About these data: all values are estimated by a machine-learned model of the named method and are neither calculated nor measured. Some random noise has been added.

Q: What is the ML-r2SCAN best-site segregation energy for an interface between TaB2 and Si (100) containing substitutional Te on the Si site (remark: an idealized interface)? A: about -1.2 eV.
Q: What is the ML-r2SCAN segregation energy (energy change on moving the dopant from inside the semiconductor to its most stable interface site) for a substitutional P atom at the buried interface of TiCr2-covered Si (111) (remark: an idealized interface)? A: -1.01 eV.
When S on the Si sublattice at the buried interface of W-covered Si (110) (remark: an idealized interface) is treated with ML-r2SCAN, the segregation energy (dopant energy at the best interface site minus that inside the semiconductor) is -2.5 eV.
The ML-r2SCAN data give the segregation energy (energy change on moving the dopant from inside the semiconductor to its most stable interface site) for the Co interstitial at the interface that Si (100) forms with TiAl2 (relaxed from COD 1528043) (remark: an idealized interface) as -1.8 eV.
Next is an extra Cr atom between lattice sites at the boundary between SiGe3 (001) and a film of amorphous SiO2 (remark: an idealized interface; a learned potential made the glass), where ML-r2SCAN puts the dopant segregation energy (best interface site relative to the semiconductor interior, negative if the interface is preferred) at -2.00 eV.
For a system consisting of the Bi (arsenic type)/Ge (111) heterointerface hosting C on a host lattice site (remark: an idealized interface), the ML-r2SCAN segregation energy (best interface site versus semiconductor bulk, negative values favour pile-up) is about 0.07 eV.
Note that the ML-r2SCAN solute segregation energy (energy with the dopant at its preferred interface site less that with it in the semiconductor) for substitutional P on the Si site at an interface site in the SrSi/SiGe (110) stack (remark: an idealized interface) is about -1.43 eV.
The value we adopt for the ML-r2SCAN interface segregation energy of the Te_Si substitutional defect at the interface of Si (100) with an overlayer of amorphous Sn0.6Zn0.4O1.6 (remark: an idealized interface; a learned potential made the glass) is -2.03 eV.
